Estimates from a network trained on simulations:

ML-r2SCAN run on monoclinic Ho₃Al₂V₄Ru₅N (space group No. 12) finished: speed of sound (transverse waves) = 2.6 km s⁻¹
ML-r2SCAN run on monoclinic LaY₃In₂Ge₆Pd₈ (space group No. 5) finished: speed of sound (transverse waves) = 2.2 km s⁻¹
ML-r2SCAN run on ZrTa2Pt (space group Cmcm) finished: speed of sound (transverse waves) = 2.3 km s⁻¹
ML-r2SCAN run on monoclinic HfMg₄V₉Fe₁₅ (space group No. 5) finished: speed of sound (transverse waves) = 3.3 km s⁻¹
ML-r2SCAN run on trigonal Ca₂LuO₃ (space group No. 164) finished: speed of sound (transverse waves) = 3.8 km s⁻¹
ML-r2SCAN run on monoclinic Ca₆MgIn₃ (space group No. 11) finished: speed of sound (transverse waves) = 2.4 km s⁻¹
ML-r2SCAN+rVV10 run on monoclinic In₃Sn₂Bi₃ (space group No. 14) finished: speed of sound (transverse waves) = 1.01 km s⁻¹
ML-r2SCAN run on orthorhombic Ba₃Te₄ (space group No. 55) finished: speed of sound (transverse waves) = 1.7 km s⁻¹
ML-r2SCAN run on rhombohedral LiAl(SO₄)₂ (space group No. 148) finished: speed of sound (transverse waves) = 3.9 km s⁻¹
ML-r2SCAN run on orthorhombic LaMg₂Pd (space group No. 63) finished: speed of sound (transverse waves) = 2.2 km s⁻¹
ML-r2SCAN+rVV10 run on monoclinic Sr₅Zn₆Sb₃Ir₄ (space group No. 9) finished: speed of sound (transverse waves) = 2.0 km s⁻¹
ML-r2SCAN run on monoclinic EuInGe₂O₇ (space group No. 5) finished: speed of sound (transverse waves) = 2.8 km s⁻¹
ML-r2SCAN run on tetragonal HfThAu (space group No. 123) finished: speed of sound (transverse waves) = 1.8 km s⁻¹
ML-r2SCAN run on monoclinic LiCaB₅O₉ (space group No. 14) finished: speed of sound (transverse waves) = 3.8 km s⁻¹
ML-r2SCAN run on cubic Y₄Ge₃BiN₅ (space group No. 221) finished: speed of sound (transverse waves) = 3.1 km s⁻¹
ML-r2SCAN run on Y3CoC2 (space group P63/mmc) finished: speed of sound (transverse waves) = 2.9 km s⁻¹